# Neural-network predictions for possibly hypothetical materials (not simulated directly)

| compound | space group | system | method | remark | result |
|---|---|---|---|---|---|
| copper rhodium zirconium sulfide (CuRhZrS4) | P4_122 | sulfur vacancy defect (Vac(S)), in the growth that favours it most | ML-r2SCAN+rVV10 with HSE06 band edges | further charges may be stable | E_form (E_F at midgap) 1.65 eV |
| cesium nickel sulfide (Cs2Ni3S4) | P6_3/mmc | interstitial sulfur (S(i)), in the growth that favours it most | ML-r2SCAN+rVV10 with HSE06 band edges | further charges may be stable | E_form (E_F at midgap) 0.81 eV |
| AsSe4Y | P-1 | yttrium vacancy defect (Vac(Y)), in the growth that favours it most | ML-r2SCAN with HSE06 band edges | further charges may be stable | E_form (E_F at midgap) 1.69 eV |
| hafnium(IV) oxide (HfO2) | Pnma | lanthanum atom occupying a hafnium lattice site (La(Hf)), in the growth that favours it most | ML-r2SCAN with HSE06 band edges | further charges may be stable | E_form (E_F at midgap) 1.97 eV |
| MgBe2S3 | R3m | Pt on S's site | an ML model of the study of a defect (r2SCAN, against HSE06's band edges) | further charges may be stable | ΔE_f of the defect at midgap under optimal growth conditions for its formation 2.17 eV |
| lithium magnesium silicide (Li2MgSi) | P-43m | iron atom occupying a magnesium lattice site (Fe(Mg)), in the growth that favours it most | ML-r2SCAN with HSE06 band edges | further charges may be stable | E_form (E_F at midgap) 1.00 eV |
| Ag8Mg4S2SiSn3Te14 | P-1 | lithium atom occupying a magnesium lattice site (Li(Mg)) | an ML model of the study of a defect (r2SCAN, against HSE06's band edges, with one trapped carrier's self-interaction removed) | further charges may be stable | ΔE_f of the defect at midgap under optimal growth conditions for its formation 0.07 eV |
| Sr2GeS4 | P21 | interstitial Ge, in the growth that favours it most | ML-r2SCAN+rVV10 with HSE06 band edges | further charges may be stable | E_form (E_F at midgap) 2.23 eV |
| yttrium scandium oxide (Y3ScO6) | Cmc2_1 | magnesium atom occupying an yttrium lattice site (Mg(Y)), in the growth that favours it most | ML-r2SCAN with HSE06 band edges | further charges may be stable | E_form (E_F at midgap) 0.42 eV |
| SbScTe3 | Pnma | hafnium atom occupying a scandium lattice site (Hf(Sc)), in the growth that favours it most | ML-r2SCAN+rVV10 with HSE06 band edges | further charges may be stable | E_form (E_F at midgap) 0.33 eV |
| Cd2MgO6Te | P2_1/c | oxygen vacancy defect (Vac(O)), in the growth that favours it most | ML-r2SCAN with HSE06 band edges | further charges may be stable | E_form (E_F at midgap) 0.76 eV |
| Ag2In2SSe3 | C2 | hydrogen interstitial (H(i)), in the growth that favours it most | ML-r2SCAN+rVV10 with HSE06 band edges | further charges may be stable | E_form (E_F at midgap) 1.14 eV |